Estimates for ideal, clean interfaces

orthorhombic Ni2Si(001) with a hexagonal HfB2(10-11) overlayer; ML-predicted r2SCAN+rVV10; work of separation W_sep 4.11 J/m²
Fd-3m YIr2(111) on I4/mmm Sr2ZnN2(001); ML-predicted r2SCAN+rVV10 (remark: this method failed a lab check: work of separation); work of separation W_sep 1.89 J/m²
Pm-3m HoRh(110) on Cmcm Hf3AlN(021); ML-predicted r2SCAN+rVV10; work of separation W_sep 3.3 J/m²
Pnma MoGe2(001) on R32 Ni3Se2(10-11); ML-predicted r2SCAN+rVV10; work of separation W_sep 1.87 J/m²
P42/mnm Bi2MgO6(100) on R-3m MgCN2(01-12); ML-predicted r2SCAN+rVV10; work of separation W_sep 1.41 J/m²
hexagonal Mg(10-11) with an orthorhombic AuSn4(001) overlayer; ML-predicted r2SCAN+rVV10; work of separation W_sep 1.33 J/m²
orthorhombic Si2N2O(010) with an orthorhombic V6Si5(110) overlayer; ML-predicted r2SCAN+rVV10 (remark: this method failed a lab check: work of separation); work of separation W_sep 2.22 J/m²
cubic Pd(110) with a cubic LaRh2(110) overlayer; ML-predicted r2SCAN+rVV10; work of separation W_sep 4.27 J/m²
F-43m BeTe(110) on C2/c Ta2O5(100); ML-predicted r2SCAN+rVV10; work of separation W_sep 0.6 J/m²
cubic ScNiSb(110) with a hexagonal WC(10-10) overlayer; ML-predicted r2SCAN+rVV10 (remark: this method failed a lab check: work of separation); work of separation W_sep 3.09 J/m²
Al(001)–B-terminated MoB2(0001) interface; ML-predicted r2SCAN+rVV10 (remark: this method has passed no lab check, and failed one on pairs that react); work of separation W_sep 2.69 J/m²
orthorhombic BiNbO4(010) with a cubic GaAs(110) overlayer; ML-predicted r2SCAN+rVV10; work of separation W_sep 0.4 J/m²
Cmcm YSi(010) on I-42d CdSnAs2(110); ML-predicted r2SCAN+rVV10 (remark: this method failed a lab check: work of separation); work of separation W_sep 1.58 J/m²
hexagonal TaB2(10-11) with a rhombohedral Bi4Se3(0001) overlayer; ML-predicted r2SCAN+rVV10; work of separation W_sep 0.76 J/m²
hexagonal CoSn(0001) with a cubic Rh2P(111) overlayer; ML-predicted r2SCAN+rVV10; work of separation W_sep 2.9 J/m²
cubic PdAs2(111) with a hexagonal PdTe(0001) overlayer; ML-predicted r2SCAN+rVV10; work of separation W_sep 2.23 J/m²
hexagonal Tb(10-11) with a tetragonal Nb5Se4(110) overlayer; ML-predicted r2SCAN+rVV10; work of separation W_sep 2.17 J/m²
cubic Ta(100) with a monoclinic Ni5Ge3(100) overlayer; ML-predicted r2SCAN+rVV10; work of separation W_sep 5.07 J/m²
AgMg(110)–B-terminated ZrB2(0001) interface; ML-predicted r2SCAN+rVV10 (remark: this method has passed no lab check, and failed one on pairs that react); work of separation W_sep 3.25 J/m²
tetragonal CaHCl(001) with an orthorhombic PtGe2(110) overlayer; ML-predicted r2SCAN+rVV10 (remark: this method failed a lab check: work of separation); work of separation W_sep 0.24 J/m²
hexagonal HfB2(10-11) with a tetragonal IrO2(101) overlayer; ML-predicted r2SCAN+rVV10; work of separation W_sep 3.9 J/m²
monoclinic Sr2Ru3O10(100) with a hexagonal C(0001) overlayer; ML-predicted r2SCAN+rVV10; work of separation W_sep 0.38 J/m²
cubic Ge(100) with an orthorhombic Nb5B6(010) overlayer; ML-predicted r2SCAN+rVV10 (remark: this method failed a lab check: work of separation); work of separation W_sep 3.21 J/m²
R-3m CuRhO2(01-12) on Fm-3m CrN(100); ML-predicted r2SCAN+rVV10; work of separation W_sep 2.99 J/m²
cubic Cu(111) with a cubic Cr(110) overlayer; ML-predicted r2SCAN+rVV10; work of separation W_sep 3.59 J/m²
monoclinic Bi2Ti4O11(201) with a rhombohedral YOF(0001) overlayer; ML-predicted r2SCAN+rVV10; work of separation W_sep 0.76 J/m²
cubic CoSi2(111) with a tetragonal VNi3(101) overlayer; ML-predicted r2SCAN+rVV10; work of separation W_sep 4.91 J/m²
hexagonal Hf5Ge3(10-10) with an orthorhombic ScGe2(021) overlayer; ML-predicted r2SCAN+rVV10; work of separation W_sep 3.26 J/m²
hexagonal Er(10-11) with a hexagonal Y5Si3(10-10) overlayer; ML-predicted r2SCAN+rVV10; work of separation W_sep 2.48 J/m²
Fm-3m LaTe(100) on Pm-3m SrTiO3(100); ML-predicted r2SCAN+rVV10 (remark: this method failed a lab check: work of separation); work of separation W_sep 1.24 J/m²
tetragonal CoSn2(101) with a cubic TbHg(100) overlayer; ML-predicted r2SCAN+rVV10; work of separation W_sep 2.57 J/m²
cubic GaAs(111)A with a cubic MgAu(111) overlayer; ML-predicted r2SCAN+rVV10 (remark: this method failed a lab check: work of separation); work of separation W_sep 1.58 J/m²